Estimates, from a fitted model

# ML-estimated average atomic volume [Å³]; ML-estimated highest phonon frequency [THz]; ML-estimated elastic modulus E [GPa]; ML-estimated heat of formation [eV atom⁻¹]; ML-estimated melting point [K]
SiO4GaBr (#61) 16.14 32 69 -2.2 1144
ZnP4H8Br2O2 15.29 77 19.0 -0.55 434
CeB2C0.6N1.4 11.23 46 238 -1.0 2234
ScPtC 13.81 26 192 -0.73 2014
F3O4Rb3Ti 17.09 25 39.5 -2.4 887
In3.96Ga0.04Ti3Br12 30.3 8.5 21.3 -1.2 657
RbGdRe4H8O20 13.55 63 35.9 -1.7 748
Cs2RbLaB2O6 (Pbcm) 18.15 39 48.6 -2.7 1353
Ba3YTa3O12 14.43 26 172 -3.4 1996
Nd4SiH12C12F6 10.90 90 52 -1.1 842
NaMn3CuLu24Se4O24 15.49 17 158 -3.0 2180
LaRu 23.2 7.0 66 -0.23 1504
Pr5Si2Br9 32.0 8.6 37.0 -1.9 1199
Cu3Rh 12.30 7.5 151 -0.01 1333
Rb3InS2 35.4 7.4 18.6 -1.0 898
BeB 7.68 29 349 -0.12 1892
NbNi6Ta10 15.42 10 244 -0.20 2091
BaNaErSe3 (#63) 27.9 5.9 60 -2.0 1599
C14H14Cl2Br2OZn (P-1) 12.51 99 9.9 -0.14 480
ZrGe4W 16.53 8.1 248 -0.34 1627
Hf5AgSb3 20.9 6.8 160 -0.58 2036
Sc2CrB2Pt5 13.98 16 223 -0.77 1820
Al3C16Br2S21 22.5 44 13.1 0.03 549
Sr11Sb10S2 33.8 7.2 52 -1.2 1522